# Properties predicted by machine learning for known or invented materials

When glassy C52B48 (ρ = 2.836 g/cm³) is calculated with ML-r²SCAN+rVV10 (remark: a learned potential made the glass), the formation energy is 0.43 eV/atom.